Neural-network predictions (not simulated directly):

When Cr3 Mn1 Te8 in R3m is calculated with ML-r²SCAN+rVV10, the average sound velocity is 1.63 km s⁻¹.

When Li1 O9 Sr1 V3 in P-1 is calculated with ML-DFT (r2SCAN), the average sound velocity is 3.10 km s⁻¹.